Surrogate-model predictions

According to ML-HSE06 hybrid DFT, N on O's site next to P on O's site in bixbyite In2O3 (Ia-3) has a complex binding energy for N_O[2+] + P_O[3+] ⇌ (N_O–P_O)[5+] (isolated defects minus complex) of 1.62 eV.

At the estimated HSE06 hybrid DFT level, Mn on Al's site next to interstitial O in wurtzite AlN (P63mc) shows a complex binding energy for Mn_Al[−] + O_i[0] ⇌ (Mn_Al–O_i)[−] (isolated defects minus complex) of 0.54 eV.

According to surrogate HSE06 hybrid DFT, a defect pair of a Li-for-Hf substitution and the Be interstitial in monoclinic hafnium oxide (No. 14) has a complex binding energy for Fermi level at the host's own trapped hole's level (isolated defects minus complex) of 0.38 eV.

According to ML-HSE06 hybrid DFT, a defect pair of a Cu-for-Ti substitution and a K-for-Sr substitution in antiferrodistortive strontium titanate has a complex binding energy for Cu_Ti[0] + K_Sr[−] ⇌ (Cu_Ti–K_Sr)[−] (isolated defects minus complex) of 0.1 eV.

At the surrogate HSE06 hybrid DFT level, a defect pair of an Ag-for-Ga substitution and a Ca-for-Ga substitution in gallium nitride shows a complex binding energy for Ag_Ga[0] + Ca_Ga[−] ⇌ (Ag_Ga–Ca_Ga)[−] (isolated defects minus complex) of 0.28 eV.

At the surrogate HSE06 hybrid DFT level, a defect pair of a N-for-O substitution and a P-for-O substitution in beta-gallium oxide (No. 12) shows a complex binding energy for N_O[−] + P_O[−] ⇌ (N_O–P_O)[2−] (isolated defects minus complex) of -0.29 eV.

According to surrogate HSE06 hybrid DFT, a defect pair of the H interstitial and the Na interstitial in alpha-quartz silica (No. 154) has a complex binding energy for neutral pair from neutral constituents (isolated defects minus complex) of 4.47 eV.

According to surrogate HSE06 hybrid DFT, As on S's site next to Y on W's site in 2H-WS2 (P63/mmc) has a complex binding energy for As_S[0] + Y_W[0] ⇌ (As_S–Y_W)[0] (isolated defects minus complex) of 0.57 eV.

At the estimated HSE06 hybrid DFT level, a defect pair of a N-for-Se substitution and a Re-for-W substitution in 2H-tungsten diselenide shows a complex binding energy for neutral pair from neutral constituents (isolated defects minus complex) of 1.16 eV.

According to ML-predicted HSE06 hybrid DFT, a defect pair of a B-for-Ge substitution and a P-for-Ge substitution in zinc-blende Si0.5Ge0.5 (No. 216) (an ordered alloy) has a complex binding energy for B_Ge[−] + P_Ge[+] ⇌ (B_Ge–P_Ge)[0] (isolated defects minus complex) of 0.2 eV.

According to ML-estimated HSE06 hybrid DFT, a defect pair of a Fe-for-Mo substitution and a Ti-for-Mo substitution in 2H-molybdenum disulfide (No. 194) has a complex binding energy for neutral pair from neutral constituents (isolated defects minus complex) of -0.02 eV.

At the estimated HSE06 hybrid DFT level, a defect pair of a Cl-for-O substitution and a W-for-Al substitution in alpha-alumina (No. 167) shows a complex binding energy for Cl_O[+] + W_Al[−] ⇌ (Cl_O–W_Al)[0] (isolated defects minus complex) of 1.23 eV.

At the estimated HSE06 hybrid DFT level, Mg on Zr's site next to Ti on Hf's site in HfZrO4 (Pc) (an ordered alloy) shows a complex binding energy for Mg_Zr[+] + Ti_Hf[+] ⇌ (Mg_Zr–Ti_Hf)[2+] (isolated defects minus complex) of 0.26 eV.

At the ML-estimated HSE06 hybrid DFT level, H on Si's site next to interstitial Cu in diamond cubic Si (Fd-3m) shows a complex binding energy for H_Si[−] + Cu_i[+] ⇌ (H_Si–Cu_i)[0] (isolated defects minus complex) of 0.9 eV.

At the surrogate HSE06 hybrid DFT level, a defect pair of a Cl-for-C substitution and a N-for-C substitution in 4H-silicon carbide (No. 186) shows a complex binding energy for Cl_C[3+] + N_C[+] ⇌ (Cl_C–N_C)[4+] (isolated defects minus complex) of -1.28 eV.

At the surrogate HSE06 hybrid DFT level, a defect pair of the Cr interstitial and the H interstitial in cubic diamond (carbon) shows a complex binding energy for Cr_i[+] + H_i[0] ⇌ (Cr_i–H_i)[+] (isolated defects minus complex) of 2.9 eV.

According to estimated HSE06 hybrid DFT, W on Ga's site next to interstitial K in zinc-blende GaAs (F-43m) has a complex binding energy for W_Ga[+] + K_i[+] ⇌ (W_Ga–K_i)[2+] (isolated defects minus complex) of -0.08 eV.

According to surrogate HSE06 hybrid DFT, a defect pair of a Ca-for-Sn substitution and a Zn-for-Sn substitution in rutile tin dioxide has a complex binding energy for Ca_Sn[2−] + Zn_Sn[−] ⇌ (Ca_Sn–Zn_Sn)[3−] (isolated defects minus complex) of -0.11 eV.

According to ML-estimated HSE06 hybrid DFT, Ge on Zn's site next to N on S's site in zinc-blende ZnS (F-43m) has a complex binding energy for neutral pair from neutral constituents (isolated defects minus complex) of 2.35 eV.

At the estimated HSE06 hybrid DFT level, a defect pair of an In-for-Ge substitution and the H interstitial in rutile germanium dioxide shows a complex binding energy for neutral pair from neutral constituents (isolated defects minus complex) of 3.99 eV.

At the ML-estimated HSE06 hybrid DFT level, a defect pair of a Be-for-Ti substitution and a Si-for-O substitution in rutile (titanium dioxide) shows a complex binding energy for Fermi level at the host's own trapped hole's level (isolated defects minus complex) of 2.27 eV.

According to ML-estimated HSE06 hybrid DFT, Fe on In's site next to Sn on Ga's site in InGaZnO4 (P2/m) (an ordered alloy) has a complex binding energy for Fermi level in the middle of the gap (isolated defects minus complex) of 0.01 eV.

According to estimated HSE06 hybrid DFT, a defect pair of a C-for-O substitution and a Cd-for-Si substitution in disilicon dinitride oxide (No. 36) has a complex binding energy for C_O[2−] + Cd_Si[2−] ⇌ (C_O–Cd_Si)[4−] (isolated defects minus complex) of -2.23 eV.

At the estimated HSE06 hybrid DFT level, a defect pair of a Si-for-O substitution and a Si-for-Zr substitution in monoclinic zirconia shows a complex binding energy for Si_O[0] + Si_Zr[0] ⇌ (Si_O–Si_Zr)[0] (isolated defects minus complex) of 2.32 eV.